Machine-learning estimates, not calculations

Q: What does ML-HSE06 give for one Fe atom in an interstitial position next to Y on the In sublattice in bixbyite In2O3 in Ia-3?
A: The fixed-charge binding energy for Y_In(0) + Fe_i(+1) → Y_In–Fe_i(+1) is 0.1 eV.

Q: What does ML-predicted HSE06 give for Sr replacing a Ti atom beside a C atom occupying an O site in anatase TiO2 in I41/amd?
A: The binding energy associated with C_O(+4) + Sr_Ti(-2) → C_O–Sr_Ti(+2) is 1.12 eV.

Q: What does ML-HSE06 give for the interstitial Cr atom with charge 0 in zinc-blende ZnSe?
A: The diffusion barrier is 0.58 eV.

Q: What does estimated r2SCAN give for Ge(i) in the +4 charge state in bulk 2H-WS2?
A: The energy barrier for diffusion (excluding formation) is 1.42 eV.

Task: estimate the surrogate HSE06 result for the 1NN complex of Si occupying one Ca site with the Zn_Ca substitutional defect in α-CaF2.
Answer: complex binding energy, Si_Ca(0) + Zn_Ca(-2) → Si_Ca–Zn_Ca(-2) 1.46 eV

Task: estimate the ML-estimated HSE06 result for the 1NN complex of the V_Mg defect with interstitial Cr in periclase (MgO).
Answer: energy lowering upon pairing, v_Mg(-2) + Cr_i(+1) → v_Mg–Cr_i(-1) 2.13 eV

Q: What does surrogate HSE06 give for the O_Se-Li_i pair in 2H-WSe2?
A: The binding energy for all-neutral constituents is 0.01 eV.

Task: estimate the surrogate HSE06 result for the nearest-neighbour pair of an interstitial Mn atom and a single Zn atom replacing B in cubic BN.
Answer: binding energy (attraction positive) for Zn_B(-1) + Mn_i(0) → Zn_B–Mn_i(-1) 0.68 eV

Task: estimate the ML-estimated HSE06 result for a complex of an Ag_Si substitution and Pt replacing a Si atom in c-Si.
Answer: binding energy (positive if they attract) (Ag_Si(0) + Pt_Si(+1) → Ag_Si–Pt_Si(+1)) 1.46 eV

Task: estimate the surrogate r2SCAN result for interstitial Ni diffusion in ZnS in F-43m (zinc-blende, charge +2).
Answer: kinetic barrier to long-range diffusion 0.62 eV

Task: estimate the surrogate HSE06 result for substitutional S on the O sublattice paired with a N atom at an interstitial site in rutile SnO2.
Answer: defect-pair binding energy for S_O(0) + N_i(-1) → S_O–N_i(-1) 0.15 eV

Q: What does estimated HSE06 give for the nearest-neighbour pair of the Fe_Al substitutional defect and the La-on-Al substitution in α-Al2O3?
A: The neutral-state association energy is 0.31 eV.

Q: What does ML-estimated HSE06 give for Te(i) in charge state +2 in monoclinic ZrO2?
A: The kinetic barrier to long-range diffusion is 2.33 eV.

Q: What does ML-predicted HSE06 give for substitutional B on the Si site as a nearest neighbour of a vacancy on the Si sublattice in alpha-quartz SiO2?
A: The fixed-charge binding energy for B_Si(-1) + v_Si(0) → B_Si–v_Si(-1) is 0.84 eV.

Q: What does estimated HSE06 give for an interstitial Cr atom next to a single Re atom replacing In in zinc-blende InP in F-43m (remark: shallow levels aren't counted)?
A: The thermodynamic charge transition level (+2/+1) from the valence band is 0.66 eV.

Q: What does ML-HSE06 give for the Ag_Ce-Co_i pair in ceria (CeO2) (remark: shallow levels aren't counted)?
A: The transition level below conduction band (-2/-3) is 0.12 eV.